non-crystalline Al0.81Zr0.19O1.346N0.166 was studied in ML-r2SCAN+rVV10 (remark: a learned potential made the glass), where its density equals 3.7 g/cm³.